Machine-learning estimates for known or invented materials (not calculations)

When Ba3Ca21Sn8Ge4 (P-3m1) is calculated with ML-r2SCAN, the formation energy per atom is -0.74 eV per atom.